Calculated results with some random noise added

Calculations on the V_O-H_i pair in rutile TiO2 with approximate HSE06 (remark: sensitive to the host's soft mode; v_O–H_i(+3) may not be converged; the atom fills the vacancy) yield a E(+3/+1) − E_VBM of 2.34 eV.
Calculations on the Ga_Si-S_O pair in α-quartz SiO2 with approximate HSE06 yield a binding energy in the neutral charge state of 2.07 eV.